Estimates for ideal, clean interfaces

## cubic FeNi₃(111)/hexagonal V₂AlC(0001) stack
surrogate r2SCAN+rVV10 results
ideal work of separation: 5.5 J/m²

## monoclinic HgCdO₂(111̄)/tetragonal CuAlSe₂(110) stack
surrogate r2SCAN+rVV10 results
ideal work of separation: 1.2 J/m²

## P63/mmc Be(0001) on P63/mmc TiSe(10-10)
surrogate r2SCAN+rVV10 results
ideal work of separation: 1.2 J/m²

## orthorhombic Hf₃AlN(010)/cubic YZn(111) stack
surrogate r2SCAN+rVV10 results
ideal work of separation: 3.2 J/m²

## Pm-3m ZrRh3(110) on Pa-3 SrN2O6(110)
surrogate r2SCAN+rVV10 results
remark: this method failed a lab check: work of separation
ideal work of separation: 2.1 J/m²

## Fm-3m Ir(100) on I4/mcm Ir3Si(001)
surrogate r2SCAN+rVV10 results
ideal work of separation: 6.2 J/m²

## trigonal Ge₂Sb₂Te₅(0001)/tetragonal Zr₃GeO₈(001) stack
surrogate r2SCAN+rVV10 results
ideal work of separation: 0.3 J/m²

## cubic Na(110)/cubic Nb(100) stack
surrogate r2SCAN+rVV10 results
ideal work of separation: 1.1 J/m²